Machine-learning estimates, not calculations

Within estimated DFT-HSE06, interstitial vanadium neighboring Be replacing Si in alpha-quartz silica (P3_221, #154) (remark: shallow levels aren't counted) is found to have a transition level above valence band (0/-1) of 4.19 eV. W on Hf's site next to interstitial Be in monoclinic HfO2 (P21/c) was studied in surrogate DFT-HSE06 (remark: shallow levels aren't counted), where its transition level above valence band (+2/+1) equals 4.2 eV. Within ML-predicted DFT-HSE06, interstitial N neighboring Te replacing O in α-alumina (remark: shallow levels aren't counted) is found to have a transition level above valence band (+5/+4) of 0.27 eV. As on Si's site next to B on C's site in 3C-SiC (F-43m) was studied in ML-DFT-HSE06 (remark: shallow levels aren't counted), where its transition level above valence band (+1/0) equals 0.15 eV. Sn on Ga's site next to interstitial vanadium (V, which isn't a vacancy) in wurtzite GaN (P63mc) was studied in ML-predicted DFT-HSE06 (remark: shallow levels aren't counted), where its transition level above valence band (+2/+1) equals 2.37 eV.